Estimates for ideal, clean interfaces

ML-predicted r²SCAN+rVV10 predicts that Pna21 BeSiN2(100) on P42/mnm CoF2(101) has a work of interfacial separation of 2.71 J m-2. ML-predicted r²SCAN+rVV10 gives hexagonal NiAs (10-10)/orthorhombic V2MoO8 (010) (remark: this method failed a lab check: work of separation) a work of interfacial separation of 0.82 J m-2. ML-predicted r²SCAN+rVV10 gives orthorhombic ZrGe2 (010)/orthorhombic Y4C5 (100) a work of interfacial separation of 2.03 J m-2. ML-predicted r²SCAN+rVV10 predicts that orthorhombic PtGe2 (010)/TiSi2 (111) (Fddd) has a work of interfacial separation of 2.09 J m-2. ML-predicted r²SCAN+rVV10 predicts that tetragonal Ta4N5 (100)/orthorhombic Ca2GeO4 (101) (remark: this method failed a lab check: work of separation) has a work of interfacial separation of 1.62 J m-2. ML-predicted r²SCAN+rVV10 predicts that hexagonal NbSi2 (10-11)/cubic NiAl (110) has a work of interfacial separation of 3.17 J m-2. ML-predicted r²SCAN+rVV10 predicts that tetragonal TaAs (103)/tetragonal BaO2 (110) (remark: this method failed a lab check: work of separation) has a work of interfacial separation of 0.46 J m-2. ML-predicted r²SCAN+rVV10 gives tetragonal HfH2 (112)/tetragonal TiAl3 (001) a work of interfacial separation of 2.44 J m-2. ML-predicted r²SCAN+rVV10 predicts that orthorhombic ZrGe (001)/tetragonal TiH2 (101) has a work of interfacial separation of 1.92 J m-2. ML-predicted r²SCAN+rVV10 predicts that Imm2 Cu2GeTe3(010) on Im-3m Ta(100) has a work of interfacial separation of 2.99 J m-2. ML-predicted r²SCAN+rVV10 predicts that Fm-3m Cu(110) on Fm-3m Ni(111) has a work of interfacial separation of 3.38 J m-2. ML-predicted r²SCAN+rVV10 predicts that Zr(0001) on W-ended W2B(001) (CuAl2 structure) (remark: this method has passed no lab check, and failed one on pairs that react) has a work of separation (WoS) of 5.02 J m-2. ML-predicted r²SCAN+rVV10 predicts that TaN-terminated ε-TaN-type TaN (0001) covered by Ca (001) (remark: this method has passed no lab check, and failed one on pairs that react) has a work of separation (WoS) of 3.05 J m-2. ML-predicted r²SCAN+rVV10 gives Sr-terminated SrZrO3 (101) covered by In (101) (remark: this method failed a lab check: a work of adhesion's change between two substrates) a work of separation (WoS) of 0.72 J m-2. ML-predicted r²SCAN+rVV10 gives hexagonal SrAg5 (10-10)/cubic NdTe (100) a work of interfacial separation of 1.1 J m-2. ML-predicted r²SCAN+rVV10 gives cubic NiAl (110)/cubic HoS (100) a work of interfacial separation of 1.57 J m-2. ML-predicted r²SCAN+rVV10 predicts that orthorhombic PdGe (111)/cubic ThO2 (111) (remark: this method failed a lab check: work of separation) has a work of interfacial separation of 0.9 J m-2. ML-predicted r²SCAN+rVV10 gives P-3m1 TiS2(0001) on Cmc21 Al4CO4(110) a work of interfacial separation of 0.34 J m-2. ML-predicted r²SCAN+rVV10 predicts that Im-3m W(100) on I4/mcm V5Si3(110) has a work of interfacial separation of 6.39 J m-2. ML-predicted r²SCAN+rVV10 gives OsO2 (101) covered by Ni (001) (remark: this method has passed no lab check, and failed one on pairs that react) a work of separation (WoS) of 3.11 J m-2. ML-predicted r²SCAN+rVV10 gives Mo(110) on CaSnO3(001) (orthorhombic perovskite structure) (remark: this method failed a lab check: a work of adhesion's change between two substrates) a work of separation (WoS) of 3.47 J m-2. ML-predicted r²SCAN+rVV10 predicts that cubic Cr (110)/hexagonal Mg (0001) has a work of interfacial separation of 2.6 J m-2. ML-predicted r²SCAN+rVV10 predicts that hexagonal AlN (0001)B/rhombohedral AgScO2 (0001) has a work of interfacial separation of 2.85 J m-2. ML-predicted r²SCAN+rVV10 gives Fm-3m NbN(100) on Pnma GdScO3(100) (remark: this method failed a lab check: work of separation) a work of interfacial separation of 2.2 J m-2.